| crystal | method | remark | work of separation W_sep [J/m²] |
|---|---|---|---|
| two-layer LiInI4 slab | ML-r²SCAN+rVV10 | this method failed a lab check | 0.180 |
| two-layer LuAsO3 slab | ML-r²SCAN+rVV10 | this method failed a lab check | 0.353 |
| two-layer Hf2PTe2 slab | ML-r²SCAN+rVV10 | this method failed a lab check | 0.355 |
| two-layer TlTcI3 slab | ML-r²SCAN+rVV10 | this method failed a lab check | 0.244 |
| two-layer Nb2CS2 slab | ML-r²SCAN+rVV10 | this method failed a lab check | 0.384 |
| two-layer GeAsTe slab | ML-r²SCAN+rVV10 | this method failed a lab check | 0.292 |
| bilayer Mg2Ga2Se5 | ML-r²SCAN+rVV10 | this method failed a lab check | 0.250 |
| bilayer Bi2S3 | ML-r²SCAN+rVV10 | this method failed a lab check | 0.271 |
| bilayer RbRe2O4F7 | ML-r²SCAN+rVV10 | this method failed a lab check | 0.287 |
| bilayer Li2Pt(OH)6 | ML-r²SCAN+rVV10 | this method failed a lab check | 0.720 |
| two-layer AlGeSe3 slab | ML-r²SCAN+rVV10 | this method failed a lab check | 0.249 |
| two-layer TaCoTe2 slab | ML-r²SCAN+rVV10 | this method failed a lab check | 0.372 |
| two-layer KHf3H3O3 slab | ML-r²SCAN+rVV10 | this method failed a lab check | 0.429 |
| two-layer TaNiTe3 slab | ML-r²SCAN+rVV10 | this method failed a lab check | 0.351 |
| bilayer TaBiS4 | ML-r²SCAN+rVV10 | this method failed a lab check | 0.278 |
| two-layer IrNiSe4 slab | ML-r²SCAN+rVV10 | this method failed a lab check | 0.622 |